{"compound": "YZr₃Ru₄", "space_group": "R3̄m, No. 166", "method": "ML-r2SCAN", "spin polarisation of current [%]": 7}